Throughout this document, values are a machine-learned model's estimates of what the named functional would produce, not calculations or measurements. Some random noise has been added.

If you need the complex binding energy (sum of the two neutral formation energies minus that of the neutral pair) for an extra S atom between lattice sites paired with Pt on the Ge sublattice at nearest-neighbour distance in rutile GeO2, estimated HSE06 gives about 1.11 eV.
Turning to a single Li atom replacing Ga directly beside O substituting for As in InGaAs2 (P-4m2), the estimated HSE06 pair stabilization energy (energy saved by combining two neutral defects into a neutral complex) amounts to about 1.87 eV.
The entry for a pair of adjacent defects in zinc-blende BAs comprising a single O atom replacing As and P occupying one As site records the estimated HSE06 binding energy (energy released when two neutral defects form a neutral pair) as 0.3 eV.
The neutral binding energy (referenced to the two isolated neutral defects, positive if pairing is favoured) for substitutional C on the S site and interstitial Mo on neighbouring sites in WS2 (P63/mmc), according to estimated HSE06, is about 3.16 eV.
